Estimates for ideal, clean interfaces

Pt₂Si(112) on top of BaSnO₃(100)
functional: ML-r2SCAN+rVV10
remark: this method failed a lab check: work of separation
W_sep: 1.68 J m⁻²